crystal; space group; method; ρλ [×10⁻¹⁶ Ω m²]
KCr2Ga20; Fd-3m; ML-r2SCAN; 28.3
Fe2Pt7LaP2; I4/mmm; ML-r2SCAN; 22.1
Sn7In7Mg2Ca4; P-4m2; ML-r2SCAN; 23.2
V4GeB2S; P-6m2; ML-r2SCAN; 15.0
Pt2MgP; Pnma; ML-r2SCAN; 28.5
La4AlGaB2Pt12; R3m; ML-r2SCAN; 33.1
Ti2Sn3Te7; C2; ML-r2SCAN+U; 155
Au2Ag3Y8Sr12; P2/m; ML-r2SCAN; 51.8
Lu5HfN4; C2/m; ML-r2SCAN; 27.7
Mg2PdW; P4mm; ML-r2SCAN; 15.3
Cr5Pa4; I4/mmm; ML-r2SCAN; 15.8
CuNi4Y2N3; P-4m2; ML-r2SCAN; 18.0
Sn3Pt2La2; Cmcm; ML-r2SCAN; 35.6
Cu3Ag2Sb3Te2Se; R-3; ML-r2SCAN+rVV10; 76
Au3In3Fe2; Pmmm; ML-r2SCAN; 18.9
Rh8Y; P6222; ML-r2SCAN; 8.6
In2RhBa; Cmcm; ML-r2SCAN; 20.5
Fe2Co4ZnGa; P4/mmm; ML-r2SCAN; 13.7
In4FeY; Pmma; ML-r2SCAN; 34.6
Fe7SiP2; P4/mmm; ML-r2SCAN; 16.2
AlLa4Ge3; Pmm2; ML-r2SCAN; 30.3
ZrLaY2; Amm2; ML-r2SCAN; 23.3
CoCr2Si; Immm; ML-r2SCAN; 18.4
Rh2HfYAs2; P63/mmc; ML-r2SCAN; 18.0